{"formula": "GaSb0.0625P0.9375/In0.125Ga0.875As0.8125P0.1875 heterojunction, pseudomorphic on GaAs(001)", "xc": "ML-HSE06 + spin-orbit coupling", "remark": "this method failed a lab check", "valence band offset of GaP0.9375Sb0.0625 with respect to In0.125Ga0.875As0.8125P0.1875 [eV]": -0.10}
{"formula": "glassy S-Al-Ge (35 at.% Al and 10 at.% Ge, balance S)", "xc": "ML-r²SCAN+D3", "remark": "a learned potential made the glass", "estimated band gap (tail states excluded) [eV]": 2.49}
{"formula": "glassy Fe-Si-B (27 at.% Si and 14 at.% B, balance Fe)", "xc": "ML-r2SCAN", "remark": "a learned potential made the glass", "density ρ [g/cc]": 6.45}
{"formula": "Ag2AlTi2S6", "sg": "C2/m, No. 12", "xc": "ML-r2SCAN", "formation energy per atom [eV per atom]": -1.08}
{"formula": "CsGdMo2O8", "sg": "Pbcn, No. 60", "xc": "ML-r2SCAN", "low-frequency dielectric constant": 8.7}
{"formula": "PoSO4", "sg": "Pnma, No. 62", "xc": "ML-HSE06", "remark": "without LO-TO splitting", "top zone-centre optical mode [cm-1]": 1200}
{"formula": "NiSi3P4(102) (I-42m)/Ta2O5(100) (C2/c)", "xc": "ML-r²SCAN+rVV10", "remark": "this method failed a lab check", "separation work [J m-2]": 0.78}
{"formula": "glassy W-In-Zn-Ge-O (cation ratio W:In:Zn:Ge = 36:29:20:15)", "xc": "ML-r2SCAN", "remark": "a learned potential made the glass", "static relative permittivity": 12.1}
{"formula": "Y2Te(001) surface", "sg": "Pnma, No. 62", "xc": "ML-r²SCAN+rVV10", "work function [eV]": 3.34}
{"formula": "CeNi2Al5", "sg": "Immm, No. 71", "xc": "ML-r2SCAN", "plasma energy ħω_p [eV]": 3.96}
{"formula": "amorphous Si54Y35Al11 oxynitride with 23% N", "xc": "ML-r²SCAN+rVV10", "remark": "a learned potential made the glass", "formation energy E_f [eV per atom]": -2.86}
{"formula": "glassy Se-W-Ga (22 at.% W and 18 at.% Ga, balance Se)", "xc": "ML-r2SCAN", "remark": "a learned potential made the glass", "static relative permittivity": 12.7}